Formula & Symmetry & Theory & Remark & Estimated energy difference ΔE (absorption onset minus band gap) [eV] \\
\hline
Nd3BiO4Br4 & Pmm2, No. 25 & ML-r2SCAN+rVV10 shifted to the HSE06 gap & 4f levels left out & 0.28 \\
FrLi2PrBr6 & R-3, No. 148 & ML-r2SCAN+U shifted to the HSE06 gap & 4f levels left out & 0.09 \\